Machine-learning estimates, not calculations

cubic ZrB$_{12}$ (111) on top of cubic LuMg (111) was studied in estimated r2SCAN+rVV10, where its work per unit area to separate the interface into two free surfaces equals 5.1 J m⁻². the MoN (0001)–Ce (111) interface was studied in estimated r2SCAN+rVV10 (remark: this method has passed no lab check, and failed one on pairs that react), where its reversible work per unit area to separate the interface into two free surfaces equals 4.1 J m⁻². Fm-3m Au(111) on P-3m1 Nd2O2S(0001) was studied in estimated r2SCAN+rVV10 (remark: this method failed a lab check: work of separation), where its work per unit area to separate the interface into two free surfaces equals 0.9 J m⁻². Within estimated r2SCAN+rVV10, CrB-type TaB (010) on top of cubic NaF (100) (remark: this method failed a lab check: work of separation) is found to have a work per unit area to separate the interface into two free surfaces of 1.5 J m⁻².